# Surrogate-model predictions for known or invented materials (not calculations)

ML-r2SCAN+U+rVV10 predicts that monoclinic Ru₇Br₁₆ (P2₁/c) has a me* of 17.5 m₀. ML-r2SCAN+rVV10 gives TlGe5BiTe5Se2 (Pc) a me* of 0.264 m₀. ML-r2SCAN+rVV10 predicts that triclinic Tl₂NaKCl₈ (P1̄) has a me* of 0.79 m₀. ML-r2SCAN predicts that monoclinic ZnBaF₄ (P2₁/c) has a me* of 0.55 m₀. ML-r2SCAN predicts that Mg3In2S6 (C2/m) has a me* of 0.42 m₀. ML-r2SCAN predicts that MgZnS2 (Cc) has a me* of 0.245 m₀. ML-r2SCAN predicts that orthorhombic VLi₄N₃ (Ibca) has a me* of 1.51 m₀. ML-r2SCAN gives monoclinic Sc₂BeGeS₆ (P2₁/c) a me* of 1.25 m₀. ML-r2SCAN+U+rVV10 predicts that C12H16I3KMnBa15 (P1) has a me* of 2.46 m₀. ML-r2SCAN+U gives trigonal VInBaF₆ (P3m1) a me* of 27.0 m₀. ML-r2SCAN gives tetragonal ScAs₂O₄Cl (P4/mmm) a me* of 0.39 m₀. ML-r2SCAN+rVV10 gives orthorhombic AlCdCuTe₃ (C222₁) a me* of 0.134 m₀. ML-r2SCAN+rVV10 predicts that tetragonal HfCs₄Te₄ (I4̄2m) has a me* of 1.32 m₀. ML-r2SCAN predicts that monoclinic Rb₉As₆H₂₇Ir₈ (Cm) has a me* of 1.15 m₀. ML-HSE06 with spin-orbit coupling where it matters, over all directions gives AcMgAgAs2 (P3m1) (carriers: electrons) a me* of 0.34 m₀. ML-r2SCAN predicts that monoclinic H₁₆C₁₇N₈O₁₃ (P2₁/c) has a me* of 10.0 m₀. ML-r2SCAN predicts that BaRaZn2Mo2O10 (Pna21) has a me* of 6.1 m₀. ML-r2SCAN gives tetragonal GdCaPO₅ (P4/nmm) a me* of 7.8 m₀. ML-r2SCAN gives ZnWO4 (C2/m) a me* of 2.56 m₀. ML-r2SCAN predicts that rhombohedral PtNi₂Ba₂O₆ (R3̄m) has a me* of 2.60 m₀. ML-r2SCAN predicts that Cu3(TeO3)Cl3 (P-1) has a me* of 9.6 m₀. ML-r2SCAN+rVV10 predicts that monoclinic TiNiCa₂O₅ (P2₁/m) has a me* of 1.90 m₀. ML-r2SCAN+U predicts that monoclinic CrSc₂ZnO₆ (P2₁/c) has a me* of 7.6 m₀. ML-r2SCAN+rVV10 predicts that monoclinic Lu₂Si₂O₉H₄ (Cc) has a me* of 0.47 m₀.